Rough figures, taken from calculations and perturbed at random

With approximate HSE06, we obtain for a vacancy–carbon defect pair (V_N–C_Ga) in wurtzite GaN [P63mc] (remark: C_Ga–v_N can rearrange into a lower defect; at or just beyond a band edge in HSE06) a transition level above valence band (0/-1) of 3.51 eV.